These calculated values have been blurred a little, so none is exact

alpha-Al2O3 (space group R-3c), Hf on Al's site next to Hf on Al's site
functional: approximate hybrid DFT (HSE06)
remark: some electrons of Hf_Al–Hf_Al(-3) may be the host's own; some electrons of Hf_Al(-2) may be the host's own
binding energy of the complex for (Hf_{Al}-Hf_{Al})′′′ from Hf_{Al}′′ + Hf_{Al}′ (positive = bound): 1.65 eV